Estimates, from a fitted model

ML-estimated band gap [eV]
TlCrP1.85As0.15Se6 is 1.03
Na2Nd3NbPdO9 is 2.25
Ag2TiK2S4 is 2.29
Zn0.97Cd0.03Te is 2.24
Ca0.02OZn0.98 is 3.29
MgSrSCl is 2.92
Ge0.72Sn0.28O2 is 4.20
Ag6PS5F is 2.02